Within ML-r²SCAN, Ge2Mn3Sr (P63/mmc, no. 194) is found to have an interband imaginary permittivity ε″ at 2 eV of 11.2.

Within ML-r2SCAN+rVV10 shifted to the HSE06 gap, Br10Ca3Cl20Sr12 (P21/c, no. 14) is found to have an ideal PCE at 0.5 μm absorber thickness (direct transitions only) of 0.0 %.

CoSi6V2 (Immm, no. 71) was studied in ML-r²SCAN, where its interband imaginary permittivity ε″ at 1.25 eV equals 16.4.

AgCa2Ga (Fm-3m, no. 225) was studied in ML-r²SCAN, where its solar absorptance of an opaque sample equals 34.6 %.

Within ML-r²SCAN, CuNiRhY (F-43m, no. 216) is found to have an intensity reflection coefficient at 650 nm of 59.3 %.

NbRb3S4 (P63/mcm, no. 193) was studied in ML-HSE, where its RI equals 1.86.

Within ML-r²SCAN, AlN4NbSr2 (Pmn21, no. 31) is found to have a maximum effective transverse piezoelectric coefficient e_31,f of 1.65 C/m2.

Within ML-r2SCAN shifted to the HSE06 gap, Ce2O7Sc2 (P21/c, no. 14) is found to have a linear absorption coefficient (direct transitions, 589 nm) of 0.0 per μm.

NaO3Sb (R-3, no. 148) (temperature: 300 K) was studied in ML-r²SCAN, where its C_V equals 2.45 MJ/(m³ K).

Ba2Bi2Ca (Ibam, no. 72) was studied in ML-r2SCAN+rVV10 shifted to the HSE06 gap, where its linear absorption coefficient (direct transitions, 589 nm) equals 20.0 per μm.

Within ML-r²SCAN, Al3Ca2CuPd4 (P-4m2, no. 115) is found to have an interband imaginary permittivity ε″ at 2 eV of 9.9.

Within ML-r²SCAN, VZrW2 (Immm) is found to have a Fermi-level spin polarization magnitude of 0.4 %.